Machine-learning estimates, not calculations

magnesium oxide MgO (Fm-3m), defect pair of a N dopant on an O site and Li in an interstitial position (N_O–Li_i) by ML-HSE06 (remark: shallow levels aren't counted) -> (+/0) donor level above the valence band 1.84 eV
α-quartz SiO2, diffusion of the Te_O-V_O complex, charge state 0 by estimated r2SCAN -> migration barrier 4.93 eV
Ge-I, defect pair of substitutional P and Cl in an interstitial position (P_Ge–Cl_i) by ML-HSE06 (remark: shallow levels aren't counted) -> (+/0) donor level above the valence band 0.38 eV
sapphire (Al2O3), defect pair of a Be dopant on an Al site and a Ca dopant on an Al site (Be_Al–Ca_Al) by ML-estimated HSE06 (remark: shallow levels aren't counted) -> (+/0) donor level above the valence band 0.92 eV
hexagonal La2O3, defect pair of a C dopant on an O site and a C dopant on an O site (C_O–C_O) by estimated HSE06 -> binding energy E_b (C_O (q = -1) + C_O (q = 0) ⇌ (C_O-C_O) (q = -1), positive = bound) 2.71 eV
wurtzite AlN (P63mc), C on Al's site next to Na on Al's site by estimated HSE06 (remark: shallow levels aren't counted) -> (2+/+) double donor level above the valence band 0.26 eV
beta-SiC, defect pair of an Au dopant on a Si site and K in an interstitial position (Au_Si–K_i) by surrogate HSE06 (remark: shallow levels aren't counted) -> (−/2−) double acceptor level above the valence band 2.2 eV
cubic diamond (C), defect pair of substitutional B and Fe in an interstitial position (B_C–Fe_i) by ML-predicted HSE06 (remark: shallow levels aren't counted) -> (+/0) donor level above the valence band 2.05 eV
LiTaO3 (R3c), S migration by the interstitial mechanism, rhombohedral, charge 0 by ML-r2SCAN -> migration barrier 0.72 eV
zinc-blende SiGe (F-43m), defect pair of a N dopant on a Si site and a Zn dopant on a Si site (N_Si–Zn_Si), ordered alloy by surrogate HSE06 -> binding energy E_b (N_Si (q = +1) + Zn_Si (q = -1) ⇌ (N_Si-Zn_Si) (q = 0), positive = bound) 0.67 eV
2H-MoS2, defect pair of an O dopant on a S site and Cu in an interstitial position (O_S–Cu_i) by estimated HSE06 -> binding energy E_b (O_S (q = 0) + Cu_i (q = 0) ⇌ (O_S-Cu_i) (q = 0), positive = bound) 0.23 eV
wurtzite GaN (P63mc), Cd on Ga's site next to Y on Ga's site by surrogate HSE06 -> binding energy E_b (neutral pair from neutral constituents, positive = bound) 0.04 eV